Q: What does ML-r²SCAN+rVV10 give for one dysprosium and one sulfur atom with their lattice sites swapped in Al2Dy4S3O18 (space group Cmmm) (charge: 0)?
A: The energy to exchange two nearby atoms is 5.6 eV.

Q: What does an ML model of a dielectric-dependent hybrid with spin–orbit coupling give for PbZr0.75Hf0.25O3/KTa0.75Nb0.25O3 on PbSnO3(001) (remark: this method failed a lab check)?
A: The hole barrier from the first layer into the second is 0.7 eV.

Task: estimate the ML-r2SCAN result for LaRu3Si2 (space group P6/mmm).
Answer: bulk modulus 188 GPa

Task: estimate the ML-r2SCAN result for a NiRh/a-HfSiO4 stack (remark: a learned potential made the glass; this method failed a lab check).
Answer: effective work function 4.8 eV

Q: What does ML-r²SCAN+rVV10 give for melt-quenched amorphous In-Sr-Ta-Zn-O (cation ratio In:Sr:Ta:Zn = 37:35:24:4) (remark: a learned potential made the glass)?
A: The Young's modulus is 78 GPa.

Task: estimate the ML-r2SCAN result for TaV on amorphous Al2O3 with 2 O/nm² between them (remark: a learned potential made the glass).
Answer: unrelaxed work of separation 2.7 J/m²

Task: estimate the ML-r²SCAN with HSE06 band edges result for antisite Al on the Y sublattice (Al_Y) in Al2Y4O9 (space group P21/c) (remark: further charges may be stable).
Answer: transition level above valence band (0/-1) 5.6 eV

Q: What does ML-r2SCAN give for a W3Al/a-SiO2 stack (remark: a learned potential made the glass; this method failed a lab check)?
A: The effective work function is 4.1 eV.

Q: What does ML-r²SCAN+rVV10 give for the FeGa2S4 homobilayer (remark: this method failed a lab check)?
A: The work of separation is 0.26 J/m².

Q: What does ML-r2SCAN give for Ca3GeO5 (space group P1)?
A: The predicted band gap is 3.5 eV.

Q: What does ML-r²SCAN with HSE06 band edges give for an Y5Sn3 contact to c-BN(001) (remark: this method failed a lab check)?
A: The electron barrier is 3.3 eV.

Q: What does ML-HSE06 give for the (10-11) CsDyB2MoS6 surface (space group R-3m) (from the bulk band edges) (remark: 4f levels left out)?
A: The ionization energy is 5.1 eV.

Q: What does ML-HSE06 with spin–orbit coupling give for the In0.375Al0.5Ga0.125P–GaAs0.5P0.5 heterointerface, coherently strained to (001)-oriented Ge0.875Sn0.125 (remark: this method failed a lab check)?
A: The hole barrier from the first layer into the second is -0.6 eV.

Q: What does ML-r²SCAN+rVV10 give for melt-quenched amorphous Te-Al-Si-O (cation ratio Te:Al:Si = 55:31:14) (remark: a learned potential made the glass)?
A: The Young's modulus is 57 GPa.

Task: estimate the ML-r²SCAN with HSE06 band edges result for Sr on Mg's site in SrMg2As2 (space group P-3m1) (in the growth that favours it most) (remark: further charges may be stable).
Answer: formation energy with Fermi level in mid gap 1.0 eV

Q: What does ML-r2SCAN give for Al3AgSc2 (space group Fmmm)?
A: The phonon-limited resistivity at 300 K is 26 μΩ cm.

Q: What does ML-r²SCAN+rVV10 with HSE06 band edges give for Rh(001) on Y2SiO5(001) (X2 oxyorthosilicate structure)?
A: The electron barrier is 3.7 eV.

Task: estimate the ML-r²SCAN+rVV10 result for the ScS(100) (Fm-3m)/Si3N4(10-10) (P63/m) interface (remark: this method failed a lab check).
Answer: work of separation 2.0 J/m²

Q: What does ML-r²SCAN+rVV10 with HSE06 band edges give for the interface between RuAl(110) and Sn-terminated SrSnO3(010)?
A: The electron barrier is 0.7 eV.

Q: What does an ML model of an optimally tuned hybrid with spin-orbit coupling give for ordered HgTe0.25Se0.75 (space group R-3m)?
A: The predicted band gap is 0.2 eV.

Task: estimate the ML-r2SCAN result for Sr3Al2F12 (space group Pnnm).
Answer: static dielectric constant 8

Q: What does ML-r2SCAN give for Ge3N4 (space group Fd-3m) (remark: without LO-TO splitting)?
A: The highest zone-center phonon is 832 cm⁻¹.

Task: estimate the ML-r²SCAN and r²SCAN+rVV10 result for AgKTe (space group P4/nmm).
Answer: electronic permittivity 6.0

Task: estimate the ML-r²SCAN with hybrid band edges result for amorphous Be0.5Si0.5O1.29N0.14 on GaN (remark: a learned potential made the glass; this method failed a lab check).
Answer: electron barrier 3.7 eV

Q: What does ML-HSE06 give for Mo2CuKO8 (space group P-4)?
A: The predicted band gap is 2.6 eV.

Q: What does ML-r²SCAN on a learned potential's paths give for Cr diffusion via vacancies in Cr5SiN2 (space group Cmmm) (path: the easiest)?
A: The migration barrier is 1.8 eV.

Q: What does ML-r²SCAN+rVV10 give for the CoSi(100) (P213)/CsGeI3(11-20) (R3m) interface (remark: this method failed a lab check)?
A: The work of separation is 0.6 J/m².

Task: estimate the ML-r²SCAN+rVV10 with HSE06 band edges result for Pm-3m BaNbO3(110) on Ia-3d Gd3Ga5O12(110) (remark: this method failed a lab check; 4f levels left out).
Answer: electron barrier 0.9 eV

Q: What does ML-r2SCAN give for the (110) surface of SrMg8Hg15Cd8S32 (space group I-4)?
A: The surface energy is 0.4 J/m².

Q: What does ML-r2SCAN give for Sn at infinite dilution in Pt?
A: The heat of solution from its element is -1.4 eV.

Task: estimate the ML-r2SCAN result for Cu2AlCs2F7 (space group P-1).
Answer: hole mass 20 m_e

Q: What does ML-HSE06 give for Y6CuSe3S2 (space group C2/m)?
A: The predicted band gap is 0.0 eV.